At the ML-r2SCAN level, Os2SnSi3 (C2221) shows an electron density of states mass of 1.45 m_e.
According to ML-r2SCAN, Y₃CuMo₃PdW₆ (P2₁/m) has a longitudinal sound speed of 4.72 km/s.
At the ML-r2SCAN level, lithium orthothiostannate (Li₄SnS₄) (P4̄2₁c) shows a largest shear d of 11.8 pC/N.
At the ML-r2SCAN shifted to the HSE06 gap level, RbBeNbO₄ (P31c) shows an onset of direct absorption at 1 per μm of 6.27 eV.
At the ML-PBEsol+U level, Sr₃H₅F (C2/m) shows a highest polar longitudinal frequency of 1098 cm-1.
At the ML-r2SCAN level, Y₂Tc₃B₄ (P2₁/c) shows a density of 7.33 g/cm³.
According to ML-r2SCAN, YTaNbP₃ (P2₁/m) has a reflectance (450 nm) of 44.0 %.
According to ML-r2SCAN, inverse spinel nickel gallate (Imma) has a vibrational free energy (100 K) of 70.3 meV/atom.
At the ML-r2SCAN level, EuCuOSe (P4/nmm) shows a resistivity times mean free path of 40.7 ×10⁻¹⁶ Ω m².
At the ML-r2SCAN level, Nb7Fe6Be8 (P6/m) shows a resistivity times mean free path of 29.0 ×10⁻¹⁶ Ω m².
At the ML-r2SCAN level, TaCoP2 (Pnma) shows a lowest plasma frequency of 2.45 eV.
At the ML-r2SCAN level, VRu₄Ge (P4/mmm) shows a spin polarisation of current of 8 %.
According to ML-r2SCAN, FrLuSi6Mo5O29 (Cm) has a distance to the next conduction band of 0.03 eV.
According to ML-r2SCAN, Nb5Mn4Ag (P4/mmm) has an absorption of a small sphere in water (400 to 700 nm) of 9.3 μm²/μm³.
At the ML-r2SCAN+rVV10 with HSE06 band edges level, an O dopant on a Te site (OTe) in SrLaAgTe₃ (P2₁/m) (at the defect's most favorable μ limit) (remark: further charges may be stable) shows a formation energy with Fermi level at valence band top (charge 0) of 1.78 eV.
At the ML-HSE06 + SOC level, the InₓGa₁₋ₓAs (x = 0.375)/In₀.₁₂₅Al₀.₈₇₅As₀.₄₃₇₅Sb₀.₅₆₂₅ heterojunction (substrate: GaAs(001)) shows an estimated second layer's gap of 0.98 eV.